According to ML-r2SCAN+rVV10 shifted to the HSE06 gap, C17H12N2 [P-1] has a refractive index at long wavelengths of 1.93.
According to ML-r2SCAN+rVV10 shifted to the HSE06 gap, Sn12H11AtN2O [P-1] has a refractive index at long wavelengths of 2.95.
At the ML-r2SCAN shifted to the HSE06 gap level, Mg4MnTe5 [Cm] shows a refractive index at long wavelengths of 2.29.
According to ML-r2SCAN shifted to the HSE06 gap, Na2Nb4O11 [Cc] has a refractive index at long wavelengths of 2.17.
According to ML-r2SCAN+U shifted to the HSE06 gap, Al3CrO6 [R32] has a refractive index at long wavelengths of 1.83.
According to ML-r2SCAN+rVV10 shifted to the HSE06 gap, RbCuCl3 [P2_1/c] has a refractive index at long wavelengths of 1.81.
According to ML-r2SCAN+rVV10 shifted to the HSE06 gap, Cs2LiIrBr6 [P-3m1] has a refractive index at long wavelengths of 1.92.
At the ML-r2SCAN shifted to the HSE06 gap level, Bi(NO3)3 [Cc] shows a refractive index at long wavelengths of 1.75.
At the ML-r2SCAN shifted to the HSE06 gap level, PbCu3TeO7 [Cc] shows a refractive index at long wavelengths of 2.24.
According to ML-r2SCAN+U shifted to the HSE06 gap, ZnMoF6 [R-3] has a refractive index at long wavelengths of 1.61.
At the ML-r2SCAN+rVV10 shifted to the HSE06 gap level, SrUZnBr3F5 [C2/m] shows a refractive index at long wavelengths of 1.69.
At the ML-r2SCAN+rVV10 shifted to the HSE06 gap level, VOCl3 [Pnma] shows a refractive index at long wavelengths of 1.96.
According to ML-r2SCAN+rVV10 shifted to the HSE06 gap, C7H4LiNO2S2 [P2_1/c] has a refractive index at long wavelengths of 1.93.
According to ML-r2SCAN shifted to the HSE06 gap, ordered K0.5Li1.5CuP [Pm] has a refractive index at long wavelengths of 2.80.
At the ML-r2SCAN+rVV10 shifted to the HSE06 gap level, NaLaOsH6 [F-43m] shows a refractive index at long wavelengths of 2.21.
According to ML-r2SCAN+rVV10 shifted to the HSE06 gap, CsLaSe2 [R-3m] has a refractive index at long wavelengths of 2.22.